Surrogate-model predictions

formula & functional & remark & ideal work of separation [J/m^2] \\
\hline
tetragonal dititanium nitride (110)/cubic germanium(111) interface & estimated r2SCAN+rVV10 & this method failed a lab check: work of separation & 3.59 \\
orthorhombic lead bromide (001)/rhombohedral RbTmS2(0001) interface & estimated r2SCAN+rVV10 & - & 0.26 \\
Fm-3m Cs2ZrCl6(100) on Fd-3m Lu2Ti2O7(100) & estimated r2SCAN+rVV10 & - & 0.66 \\
orthorhombic indium monosulfide (101)/orthorhombic HfGeTe4(010) interface & estimated r2SCAN+rVV10 & - & 0.23 \\
tetragonal MnGa(001)/cubic ScNiSb(100) interface & estimated r2SCAN+rVV10 & this method failed a lab check: work of separation & 2.66 \\
hexagonal strontium(10-10)/cubic beryllium selenide (111)A interface & estimated r2SCAN+rVV10 & this method failed a lab check: work of separation & 1.11 \\
D022 NbGa3(112)/orthorhombic scandium monosilicide (111) interface & estimated r2SCAN+rVV10 & - & 2.45 \\
tetragonal titanium aluminide (001)/β-Mo2N(101) interface & estimated r2SCAN+rVV10 & - & 4.7 \\
rhombohedral strontium nitride iodide (0001)/tetragonal Sr4P2O(101) interface & estimated r2SCAN+rVV10 & - & 0.33 \\
cubic cobalt disilicide (111)/hexagonal hafnium(10-11) interface & estimated r2SCAN+rVV10 & - & 4.1 \\
cubic calcium sulfide (100)/cubic germanium telluride (110) interface & estimated r2SCAN+rVV10 & - & 0.46 \\
Fm-3m VH2(110) on P42/mnm MoO2(001) & estimated r2SCAN+rVV10 & - & 2.46 \\
hexagonal zirconium(10-11)/fcc aluminum(111) interface & estimated r2SCAN+rVV10 & - & 3.08 \\
NiAs-type rhodium monotelluride (10-11)/cubic iridium(111) interface & estimated r2SCAN+rVV10 & - & 2.27 \\
Fm-3m Au(110) on P-3m1 SrMg2Bi2(0001) & estimated r2SCAN+rVV10 & this method failed a lab check: work of separation & 1.87 \\
I4/mmm Pt2Si(100) on I-42d CaGeN2(001) & estimated r2SCAN+rVV10 & this method failed a lab check: work of separation & 2.35 \\